These calculated values have been blurred a little, so none is exact.

In approximate HSE, the 3D migration barrier associated with Mg migration by the vacancy mechanism in ZnTe (F-43m, zinc-blende, on Zn's site, paired with a vacancy of Zn, charge -2) is about 1.78 eV.
In the approximate r²SCAN description of migration of the vanadium interstitial in CdTe (cadmium telluride) (doubly positive, unpaired electrons: 3) (remark: The search reached its limit of time before it had tried every likely hop, so a lower path is likelier than usual; By the program's test, r2SCAN's top is a crossing of two electronic states, and not a smooth saddle), the 3D migration barrier is 0.59 eV.
Approximate r²SCAN predicts the 3D migration barrier for vacancy-assisted diffusion of substitutional N on Ge sites in Ge (germanium) (doubly negative, unpaired electrons: 1) (remark: The search reached its limit of time before it had tried every likely hop, so a lower path is likelier than usual; r2SCAN's barrier changed by +0.30 eV from the smaller supercell to the larger, so it may not be converged in the cell's size; At the lowest form or the saddle a carrier is only weakly bound, and spreads over much of the supercell) to be about 2.0 eV.
With the approximate HSE functional, the migration barrier along [0 0 1] for Cu migration by the interstitial mechanism in HfO2 (Pca21, polar orthorhombic, charge +2, unpaired electrons: 1) works out to 1.79 eV.
Going by approximate r²SCAN, the migration barrier along [1 0 0] for vacancy-assisted diffusion of substitutional N on As sites in ordered zinc-blende InGaAs2 (singly positive) should be about 2.5 eV.
The predicted 3D migration barrier for Br migration by the interstitial mechanism in Si (Fd-3m, diamond-cubic, charge +1) (remark: The program warned of excitonic_instability at the lowest form or on the highest hop, so an electronic state may not be the lowest; At the highest saddle the closed shell isn't the lowest electronic state; If the spin changes on the way, to 2 unpaired electrons, the barrier in r2SCAN in the smaller cell could be as low as 1.60 eV), using approximate r²SCAN, is about 1.78 eV.
Note on vacancy-assisted diffusion of substitutional Ga on Zr sites in rock-salt zirconium nitride (remark: The lowest form has the vacancy as far from the guest as the definition allows, so they may repel, and be kept together only by the definition): 3D migration barrier with approximate r²SCAN is about 3.29 eV.
Property: energy barrier for migration within the (0 0 1) plane; system: migration of the Mn interstitial in 4H-silicon carbide (singly positive) (remark: The lowest form's or the saddle's largest moves, in the smaller cell and then in HSE06, add up to over 0.8 Å, so HSE06's value is less sure; At the highest saddle the closed shell isn't the lowest electronic state; If the spin changes on the way, to 2 unpaired electrons, the barrier in r2SCAN in the smaller cell could be as low as 3.01 eV; If the spin changes on the way, to 4 unpaired electrons, the barrier in r2SCAN could be as low as 2.41 eV; If the spin changes on the way, to 4 unpaired electrons, the barrier in HSE06 could be as low as 2.28 eV); approximate r²SCAN value: 3.56 eV.
In the approximate r²SCAN description of He migration by the interstitial mechanism in Si2N2O (Cmc21, orthorhombic, charge 0), the migration barrier along [0 0 1] is about 0.09 eV.
Q: What is the approximate r²SCAN 3D migration barrier for Cu migration by the vacancy mechanism in Ni (Fm-3m, fcc, on Ni's site, paired with a vacancy of Ni)? A: 1.19 eV.
